A fitted model's guesses for known or invented materials.

Y₂AgSb₄ (P4̄m2) was studied in ML-r²SCAN+rVV10, where its imaginary part of the dielectric constant due to interband transitions at 2 eV equals 9.5.

Within ML-r2SCAN meta-GGA, Rh3MgAl2 (P4/mmm) is found to have an imaginary part of the dielectric constant due to interband transitions at 2 eV of 16.2.

Sr₅Pt₂Ga (I4/mcm) was studied in ML-r2SCAN meta-GGA, where its imaginary part of the dielectric constant due to interband transitions at 2 eV equals 13.7.

Within ML-r2SCAN meta-GGA, ZrPt4Zn2Ge (P4/mmm) is found to have an imaginary part of the dielectric constant due to interband transitions at 2 eV of 21.4.

Within ML-r2SCAN meta-GGA, Pd₄CuAl₅ (P4/mmm) is found to have an imaginary part of the dielectric constant due to interband transitions at 2 eV of 4.64.

MnPd6Co (Fm-3m) was studied in ML-r2SCAN meta-GGA, where its imaginary part of the dielectric constant due to interband transitions at 2 eV equals 19.6.

La3Mg5 (Cmmm) was studied in ML-r2SCAN meta-GGA, where its imaginary part of the dielectric constant due to interband transitions at 2 eV equals 17.9.

Within ML-r2SCAN meta-GGA, V6PtAs (Pm-3) is found to have an imaginary part of the dielectric constant due to interband transitions at 2 eV of 35.9.

LaPm₆In₂ (P4/mmm) was studied in ML-r2SCAN meta-GGA, where its imaginary part of the dielectric constant due to interband transitions at 2 eV equals 20.1.

Within ML-r2SCAN meta-GGA, Ba₃Sr₅In₁₅Ge (I4/m) is found to have an imaginary part of the dielectric constant due to interband transitions at 2 eV of 22.9.

Y₂Pt₃ZnIn₄ (P4̄m2) was studied in ML-r2SCAN meta-GGA, where its imaginary part of the dielectric constant due to interband transitions at 2 eV equals 11.5.

Within ML-r2SCAN meta-GGA, Y₆Zn₂HfO (Fm3̄m) is found to have an imaginary part of the dielectric constant due to interband transitions at 2 eV of 18.9.

Mg₁₄AlPt (P4/mmm) was studied in ML-r2SCAN meta-GGA, where its imaginary part of the dielectric constant due to interband transitions at 2 eV equals 12.7.

Te₃AgY₂ (P4/mmm) was studied in ML-r2SCAN meta-GGA, where its imaginary part of the dielectric constant due to interband transitions at 2 eV equals 3.05.

Within ML-r2SCAN meta-GGA, TiNb₇ (Cmcm) is found to have an imaginary part of the dielectric constant due to interband transitions at 2 eV of 16.0.

BiSi₃Se₄ (R3̄m) was studied in ML-r²SCAN+rVV10, where its imaginary part of the dielectric constant due to interband transitions at 2 eV equals 11.0.